{"formula": "Heusler MgPd2In", "xc": "ML-r²SCAN", "volume-normalised absorption cross-section of a small spherical particle in water over 700–1350 nm [μm²/μm³]": 1.39}
{"formula": "Cd3In2Si2P4S4", "sg": "P-4", "case": "300 K", "xc": "ML-r²SCAN", "median vg of heat-carrying phonons [km s⁻¹]": 2.28}
{"formula": "TiPdP", "sg": "P-62m", "xc": "ML-r²SCAN", "universal anisotropy index (5G_V/GR + KV/KR − 6)": 0.120}
{"formula": "IrPd3Sb4", "sg": "P-3m1", "xc": "ML-r²SCAN", "K [GPa]": 125}